Estimates, from a fitted model

For each compound: ML-estimated volume per atom [Å³]; ML-estimated formation enthalpy [eV/atom]; ML-estimated modulus of rigidity [gigapascals]; ML-estimated bulk modulus [GPa]
TiTm2Si2 19.72, -0.8, 68, 102
Al2Sr3Na2F14 13.43, -3.9, 29, 60
Co3Fe4ErO12 9.88, -1.9, 90, 210
AgC5O4N2H6Br 11.46, -0.44, 7.4, 14.6
BaK2Si4 30.4, -0.28, 14, 22.8
SrFe4Pd12 15.29, -0.23, 56, 159
C5H4SO2 10.89, -0.22, 6.8, 12.2
HfV1.8Mo0.2 16.77, -0.09, 39, 141
Ca2Cu2Si5HO15 11.85, -2.7, 43, 83
Cd2NiAu 16.43, -0.13, 32, 114
In2Ba7S6F8 22.4, -3.0, 27, 54
AsGaS3 (Pnma, No. 62) 23.3, -0.51, 15, 22.7
Hf0.95Zr0.05BrN 19.57, -1.9, 28, 43.5
Na0.99K0.01AuF4 14.06, -1.8, 14, 30.4
Rh2SnCe 19.18, -0.9, 43, 125
ZrSb1.4As0.6 (Pnma, No. 62) 22.4, -0.79, 54, 101